* YAu on GaP(001): ML-r²SCAN interface energy -0.47 J/m²
* diamond(110) covered by V₂Ga₅: ML-r²SCAN interface energy 3.69 J/m²